Rough figures, taken from calculations and perturbed at random

We ran approximate r2SCAN on the -1 state of N_i in SiC (4H) and found that its migration barrier (within the (0 0 1) plane) is 1.69 eV.
When lanthanum replacing a zirconium atom next to titanium replacing a hafnium atom in HfZrO4 (space group Pc) (an ordered alloy) is calculated with approximate HSE06, the distance of the -1/-2 level below the conduction band is 1.74 eV.
When the Zr-on-Al substitution as a nearest neighbour of one Cl atom in place of a host O atom in alpha-Al2O3 (space group R-3c) is calculated with approximate HSE06, the +1/0 level relative to the VBM is 6.52 eV.
We ran approximate HSE06 on a F atom occupying an O site paired with a Mg_Hf substitution in polar orthorhombic HfO2 and found that its energy lowering upon pairing, F_O(+1) + Mg_Hf(-2) → F_O–Mg_Hf(-1) is 0.8 eV.
We ran approximate r2SCAN on the Ru interstitial in the +4 charge state in LiTaO3 (space group R3c) (rhombohedral, unpaired electrons: 2) (remark: In r2SCAN the search met a form with two or more host atoms on other elements' sites, 1.9 eV under the path's top) and found that its kinetic barrier to long-range diffusion (in all three dimensions) is 2.99 eV.
We ran approximate HSE06 on a B_Si substitution next to substitutional C on the Si sublattice in beta-Si3N4 (space group P63/m) and found that its binding energy (attraction positive) for B_Si(0) + C_Si(0) → B_Si–C_Si(0) is 0.57 eV.
When Al replacing a Ti atom paired with Nb on the Ti site in anatase TiO2 is calculated with approximate HSE06 (remark: the host may rearrange around Al_Ti–Nb_Ti(+2)), the +2/+1 thermodynamic level (from VBM) is 0.19 eV.
When Si in place of one Ga atom beside substitutional Mn on the Ga sublattice in wurtzite GaN (space group P63mc) is calculated with approximate HSE06, the binding energy (positive if they attract) (between neutral defects) is 2.18 eV.
We ran approximate HSE06 on substitutional zinc on the tin sublattice beside an indium atom occupying a tin site in tetragonal rutile SnO2 (remark: the host may rearrange around In_Sn–Zn_Sn(0)) and found that its binding energy (positive if they attract) (between neutral defects) is 1.48 eV.
We ran approximate HSE06 on Au on Si's site next to In on Si's site in diamond cubic Si and found that its energy gain upon Au_Si(-1) + In_Si(-1) → Au_Si–In_Si(-2) is 0.37 eV.
When Y on Al's site next to Zn on Al's site in wurtzite AlN (space group P63mc) is calculated with approximate HSE06, the pair binding energy (Y_Al(0) + Zn_Al(0) → Y_Al–Zn_Al(0)) is 0.22 eV.
We ran approximate HSE06 on Zn-site Al with an adjacent Zn vacancy, q = -1 in ZnSe (zinc-blende) and found that its migration enthalpy (in all three dimensions) is 1.45 eV.
When Ar_int in the 0 charge state in Y2O3 (space group Ia-3) (bixbyite) is calculated with approximate r2SCAN, the migration barrier (in all three dimensions) is 1.98 eV.
We ran approximate HSE06 on Ca(i), q = +2 in InP (space group F-43m) (zinc-blende) and found that its migration barrier (in all three dimensions) is 1.75 eV.
When a Nb_W substitution next to the W vacancy in 2H-WSe2 (space group P63/mmc) is calculated with approximate HSE06, the energy lowering upon pairing, Nb_W(-1) + v_W(-2) → Nb_W–v_W(-3) is -0.53 eV.
When nitrogen at an oxygen site next to a zinc atom occupying an indium site in c-In2O3 is calculated with approximate HSE06 (remark: N_O(+5) may not be converged; the host may rearrange around Zn_In(+1)), the binding energy for E_F pinned at the host's own trapped hole's level is 2.06 eV.
When Li at a Ga site beside Li in place of one Ga atom in β-Ga2O3 is calculated with approximate HSE06 (remark: the host may rearrange around Li_Ga–Li_Ga(+2)), the binding energy for Li_Ga(+1) + Li_Ga(+1) → Li_Ga–Li_Ga(+2) is 2.23 eV.
When a vacancy left by a missing O atom adjacent to a vacancy left by a missing O atom in bixbyite Sc2O3 is calculated with approximate HSE06, the binding energy associated with v_O(-1) + v_O(0) → v_O–v_O(-1) is 0.43 eV.
We ran approximate HSE06 on a vacancy on the O site beside Ga substituting for Zr in monoclinic ZrO2 and found that its binding energy of the complex formed via Ga_Zr(-1) + v_O(+2) → Ga_Zr–v_O(+1) is 1.23 eV.
When Ge on La's site next to Zr on La's site in hexagonal La2O3 is calculated with approximate HSE06, the complex binding energy with E_F at mid-gap is 0.35 eV.
We ran approximate r2SCAN on Ga_Ta–V_Ta pair in TaN (space group P-6m2) (WC-type) and found that its rate-limiting migration barrier (within the (0 0 1) plane) is 3.08 eV.
When a single P atom replacing Si next to a vacancy on the Ge sublattice in zinc-blende SiGe (space group F-43m) (an ordered alloy) is calculated with approximate HSE06 (remark: P_Si–v_Ge(0) can rearrange into a lower defect; P_Si(+1) can rearrange into a lower defect; v_Ge(0) can rearrange into a lower defect), the Fermi-level-dependent binding energy at the valence band's top is 0.38 eV.
When diffusing Fe interstitials carrying total charge +2 in InGaZnO4 (space group P2/m) (ordered crystalline, unpaired electrons: 4) is calculated with approximate r2SCAN, the migration barrier (along [0 1 0]) is 1.09 eV.
When Be in place of one Ga atom next to Ga replacing an As atom in zinc-blende GaAs is calculated with approximate HSE06, the binding energy for E_F pinned at mid-gap is 0.22 eV.
When Te on the P sublattice immediately neighbouring substitutional O on the P site in 3C-GaP is calculated with approximate HSE06 (remark: the host may rearrange around O_P–Te_P(0)), the +2/0 level relative to the VBM is 0.14 eV.
We ran approximate HSE06 on Si occupying one Sb site as a nearest neighbour of Zn occupying one Ga site in zinc-blende GaSb and found that its fixed-charge binding energy (q = -2) is -0.19 eV.
We ran approximate r2SCAN on the +2 state of Mo in interstitial configuration in CaF2 (space group Fm-3m) (fluorite-type) (remark: r2SCAN's barrier changed by -0.50 eV from the smaller supercell to the larger, so it may not be converged in the cell's size; The program warned of excitonic_instability at the lowest form or on the highest hop, so an electronic state may not be the lowest; At the highest saddle the closed shell isn't the lowest electronic state; If the spin changes on the way, to 2 unpaired electrons, the barrier in r2SCAN in the smaller cell could be as low as 3.77 eV; If the spin changes on the way, to 4 unpaired electrons, the barrier in r2SCAN could be as low as 2.74 eV; If the spin changes on the way, to 4 unpaired electrons, the barrier in HSE06 could be as low as 2.74 eV) and found that its energy barrier for diffusion (excluding formation) (in all three dimensions) is 3.64 eV.
We ran approximate HSE06 on arsenic at a silicon site next to a vacant silicon site in α-quartz SiO2 (space group P3221) and found that its neutral complex dissociation energy is 2.67 eV.
When interstitial molybdenum diffusion in ZrSiO4 (space group I41/amd) (zircon-type, charge +6) is calculated with approximate HSE06, the migration barrier (along [0 0 1]) is 1.11 eV.
We ran approximate r2SCAN on Pt interstitial in the +2 charge state in LaAlO3 (space group R-3c) (rhombohedral) and found that its migration energy (in all three dimensions) is 3.72 eV.
When Al migration by the interstitial mechanism in Si2N2O (space group Cmc21) (orthorhombic, charge +1) is calculated with approximate r2SCAN, the rate-limiting migration barrier (along [0 0 1]) is 1.08 eV.
We ran approximate r2SCAN on the In_Ti-V_Ti pair in TiN (rock-salt) and found that its long-range migration barrier (in all three dimensions) is 3.68 eV.